Surrogate-model predictions

When pyrite-type PdAs2 (111) on rhombohedral Ga2O3 (0001) is calculated with ML-predicted r²SCAN+rVV10 (remark: this method failed a lab check: work of separation), the work of interfacial separation is 1.18 J m-2. When orthorhombic Sr2Ge (001) on tetragonal AgAlS2 (110) is calculated with ML-predicted r²SCAN+rVV10, the work of interfacial separation is 1.16 J m-2. When Fm-3m Pb(100) on C2/c LaNbO4(110) is calculated with ML-predicted r²SCAN+rVV10 (remark: this method failed a lab check: work of separation), the work of interfacial separation is 0.49 J m-2. We ran ML-predicted r²SCAN+rVV10 on Pm-3m ThRh3(110) on F-43m ZnS(100) (remark: this method failed a lab check: work of separation) and found that its work of interfacial separation is 2.24 J m-2. We ran ML-predicted r²SCAN+rVV10 on cubic NbC (100) on fcc Pb (110) and found that its work of interfacial separation is 0.96 J m-2. When cubic NiAl (110) on orthorhombic SrSn (111) is calculated with ML-predicted r²SCAN+rVV10, the work of interfacial separation is 1.55 J m-2. When cubic LaPt2 (111) on MAX-phase Ti2AlN (0001) is calculated with ML-predicted r²SCAN+rVV10, the work of interfacial separation is 3.43 J m-2. We ran ML-predicted r²SCAN+rVV10 on R-3m HgIn(10-14) on Pmmn RuB2(100) and found that its work of interfacial separation is 1.85 J m-2. When hexagonal Sc5Ge3 (0001) on monoclinic TiO (001) is calculated with ML-predicted r²SCAN+rVV10, the work of interfacial separation is 2.53 J m-2. When fcc Rh (111) on cubic HfN (100) is calculated with ML-predicted r²SCAN+rVV10, the work of interfacial separation is 4.02 J m-2. When the Pt3Sn (111)–GaPO4 (01−12) interface is calculated with ML-predicted r²SCAN+rVV10 (remark: this method failed a lab check: a work of adhesion's change between two substrates), the work of separation (WoS) is 0.89 J m-2. We ran ML-predicted r²SCAN+rVV10 on P63/mmc Hf(10-11) on C2/c Pd5B2(100) and found that its work of interfacial separation is 4.12 J m-2. When tetragonal Mo2B (001) on hexagonal Tm (10-10) is calculated with ML-predicted r²SCAN+rVV10, the work of interfacial separation is 3.78 J m-2. When tetragonal MoO2 (101) on trigonal SrMg2Sb2 (10-11) is calculated with ML-predicted r²SCAN+rVV10 (remark: this method failed a lab check: work of separation), the work of interfacial separation is 1.34 J m-2. We ran ML-predicted r²SCAN+rVV10 on Im-3m Fe(110) on Pnma MoO3(100) (remark: this method failed a lab check: work of separation) and found that its work of interfacial separation is 1.96 J m-2. When Pm-3n Mo3Si(110) on P63/mmc InSe(0001) is calculated with ML-predicted r²SCAN+rVV10 (remark: this method failed a lab check: work of separation), the work of interfacial separation is 1.81 J m-2. We ran ML-predicted r²SCAN+rVV10 on rutile RuO2 (101) on monoclinic SrAl4O7 (100) (remark: this method failed a lab check: work of separation) and found that its work of interfacial separation is 0.94 J m-2. When Pnma PdGe(011) on Fm-3m Au(100) is calculated with ML-predicted r²SCAN+rVV10, the work of interfacial separation is 2.26 J m-2. We ran ML-predicted r²SCAN+rVV10 on rhombohedral LaAlO3 (11-20) on cubic RbCaF3 (110) and found that its work of interfacial separation is 1.31 J m-2. When cubic LuS (100) on tetragonal Hf2Si (101) is calculated with ML-predicted r²SCAN+rVV10, the work of interfacial separation is 1.83 J m-2. When tetragonal InGaP2 (001) [zincblende (100)] on tetragonal BaHfN2 (001) is calculated with ML-predicted r²SCAN+rVV10, the work of interfacial separation is 1.39 J m-2. We ran ML-predicted r²SCAN+rVV10 on β-Mo2N (100) on hexagonal WSe2 (0001) (remark: this method failed a lab check: work of separation) and found that its work of interfacial separation is 0.93 J m-2. We ran ML-predicted r²SCAN+rVV10 on P-6m2 NbN(10-10) on P4/mmm FePt(100) and found that its work of interfacial separation is 2.89 J m-2. We ran ML-predicted r²SCAN+rVV10 on orthorhombic NiGe (001) on orthorhombic TiSi (210) and found that its work of interfacial separation is 2.3 J m-2. When P63/mmc Lu(10-11) on I4/mcm TiSb2(101) is calculated with ML-predicted r²SCAN+rVV10, the work of interfacial separation is 2.65 J m-2. We ran ML-predicted r²SCAN+rVV10 on tetragonal TiH2 (101) on rhombohedral RbLuSe2 (10-11) (remark: this method failed a lab check: work of separation) and found that its work of interfacial separation is 0.31 J m-2. When Fd-3m TiW(111) [bcc (111)] on P63mc ZnO(11-20) is calculated with ML-predicted r²SCAN+rVV10 (remark: this method failed a lab check: work of separation), the work of interfacial separation is 3.42 J m-2. When orthorhombic Ir3Si4 (100) on tetragonal Y2BiO2 (001) is calculated with ML-predicted r²SCAN+rVV10, the work of interfacial separation is 2.96 J m-2. We ran ML-predicted r²SCAN+rVV10 on Pb(001) on Si3N4(10−10) (β-silicon nitride structure) (remark: this method failed its lab check) and found that its work of separation (WoS) is 0.62 J m-2. When orthorhombic FeAl3Si2 (110) on orthorhombic Te2SO7 (010) is calculated with ML-predicted r²SCAN+rVV10 (remark: this method failed a lab check: work of separation), the work of interfacial separation is 0.62 J m-2. When tetragonal Pd4S (001) on B2 TbMg (100) is calculated with ML-predicted r²SCAN+rVV10, the work of interfacial separation is 4.33 J m-2. We ran ML-predicted r²SCAN+rVV10 on tetragonal TiH2 (101) on cubic LiI (100) (remark: this method failed a lab check: work of separation) and found that its work of interfacial separation is 0.29 J m-2.